Neural-network predictions

Formula  Space group  Functional  Effective mass of electrons [m₀]
Zr₃SiO₈  I-42m, no. 121  ML-r2SCAN  1.9
Rb₂NiVS₄  Fddd, no. 70  ML-r2SCAN+rVV10  10
CdSr4Se5  I-4m2  ML-HSE06 with spin–orbit coupling  0.3
Ba₂Ru₃O₈  C2/m, no. 12  ML-r2SCAN  8